Neither calculated nor measured, every value below is a machine-learned model's estimate of what the named method would find. Some random noise has been added.

As for interstitial C next to interstitial Cl in cubic BAs (F-43m), the binding energy (positive if they attract) (between neutral defects) with estimated HSE06 comes out at 1.94 eV.
The estimated r2SCAN bulk-to-interface transfer energy (dopant energy at the best interface site minus that in the semiconductor) for the LaSn3/Si (110) interface with a single Cr interstitial (remark: an idealized interface) is about -1.40 eV.
For a defect pair of a nickel-on-zirconium substitution and a hydrogen-on-oxygen substitution (Ni_Zr–H_O) in baddeleyite (ZrO2), the estimated HSE06 E_bind (neutral defects, isolated defects minus complex) is 1.37 eV.
The association energy (neutral defects, positive if bound) obtained with estimated HSE06 for P on O's site next to interstitial Ta in rutile GeO2 (P42/mnm) is 2.7 eV.
For the (Niᵢ + Cuᵢ) complex in zinc-blende ZnS (No. 216), estimated HSE06 gives the binding energy (positive if they attract) (between neutral defects) as 0.8 eV.
According to estimated r2SCAN, the interfacial segregation energy for a single Cr interstitial sitting between the IrSi film and the SiGe (100) surface (remark: an idealized interface) equals about -1.9 eV.
The estimated HSE06 value of the binding energy of the complex (energy released on pairing) for neutral defects for a complex of interstitial vanadium and a Zn-site vacancy in ZnTe (F-43m, No. 216) is about 4.2 eV.
Evaluating the dopant segregation energy (best interface site relative to the semiconductor interior, negative if the interface is preferred) for one Zr atom in an interstitial position at the buried interface of Mo3Ge-covered Si (110) (remark: an idealized interface) with estimated r2SCAN gives -2.5 eV.
For the Ta (110)/Ti-terminated Ti2AlN (0001) junction incorporating 5.2 Al atoms per square nanometre (remark: not checked against measurements), the relaxed separation work (lower of the values for leaving the impurity on the film or on the substrate) at the estimated r2SCAN level of theory is 2.8 J/m^2.
Estimated r2SCAN | the interface between Sn (100) and B-terminated ScB2 (11-21) containing O impurities at 8.6e14 cm⁻² (remark: not checked against measurements) | work of separation | 0.5 J/m^2
Estimated HSE06 interstitial trapping energy (energy before capture minus energy after, neutral charge states throughout) for an interstitial Al atom bound to the dopant-decorated vacancy Te4V in diamond cubic silicon: -0.21 eV.
